Compound & Symmetry & Method & Static dielectric constant \\
\hline
orthorhombic K2NaGaAs2 & Ibam & ML-r²SCAN & 11.5 \\